# Learned estimates of DFT results for real and hypothetical materials

Cr (space group Im-3m), dilute Pd solute; ML-r2SCAN; heat of solution ΔH_sol from the pure element: 0.51 eV
Sb (space group R-3m), isolated Ir solute atom; ML-r2SCAN+rVV10; heat of solution ΔH_sol from the pure element: 0.82 eV
Pd, isolated S solute atom; ML-r2SCAN; heat of solution ΔH_sol from the pure element: 0.29 eV
Zr (space group P63/mmc), isolated Pt solute atom; ML-r2SCAN; heat of solution ΔH_sol from the pure element: -1.28 eV